Surrogate-model predictions

surrogate HSE06 predicts that the Sb$_\text{C}$–Ca$_\text{C}$ pair in 4H-silicon carbide has a pair binding energy (positive means attraction) for Ca$_\text{C}^{2+}$ + Sb$_\text{C}^{1+}$ -> (Ca$_\text{C}$-Sb$_\text{C}$)$^{3+}$ of 0.2 eV.